Learned estimates of DFT results (not first-principles results)

Calculations on monoclinic Mg2InPb (P21/m) with ML-r2SCAN yield an elastic tensor component C13 of 33 GPa.
With ML-r2SCAN, we obtain for rhombohedral Rb2SrAu4 (R-3m) a Young's modulus E of 19.1 GPa.